A machine-learned model estimated all of the following values to approximate the stated functional; they are not calculations or measurements. Some random noise has been added.

Using surrogate HSE06, we find that the pair binding energy (energy of the isolated neutral defects minus that of the neutral pair) for Si occupying one S site as a nearest neighbour of P at a site normally held by Mo in bulk 2H-MoS2 is 1.9 eV.
The surrogate r2SCAN result for the best-site segregation energy (interface minus semiconductor interior) of a single S atom replacing Si at the interface of ScGe on Si(001) (remark: an idealized interface) is -4.0 eV.
For a single B atom replacing Si at an interface site in the TaNi2/Si(111) stack (remark: an idealized interface), we find the surrogate r2SCAN minimum segregation energy (interface minus semiconductor interior, at the most favourable site) to be about -0.5 eV.
When the NiAl(110)/CoSi2(111) (fluorite structure) stack with O impurities at 5.1e14 cm⁻² between the layers (remark: this method has passed no lab check, and failed one on pairs that react) is treated with surrogate r2SCAN+rVV10, the work of separation (relaxed separated slabs minus the joined interface, per unit area, with the impurity on its preferred side) is 2.1 J/m2.
At the surrogate r2SCAN level, the interfacial work of separation for B-ended aluminium diboride-type ZrB2(0001) coated with Ca(001), with O at 2.00 monolayer coverage at the boundary (remark: not checked against measurements) is 0.27 J/m².
